Estimated by a model fitted to DFT

Task: estimate the surrogate r2SCAN result for Te_P with a neighbouring V_P in the 0 charge state in GaP (zinc-blende).
Answer: hopping barrier for long-range diffusion 2.96 eV

Q: What does surrogate r2SCAN give for Ti interstitial with charge 0 in SiC [F-43m] (3C)?
A: The migration barrier is 2.13 eV.

Task: estimate the ML-HSE06 result for Ru interstitial with charge +4 in ZrO2 (tetragonal).
Answer: hopping barrier for long-range diffusion 2.85 eV